Surrogate-model predictions

According to ML-estimated HSE06, Si on a lattice site complexed with Sn on a lattice site in carbon (Fd-3m, #227) (remark: shallow levels aren't counted) has a trap level E_t − E_v (1+/0) of 1.18 eV.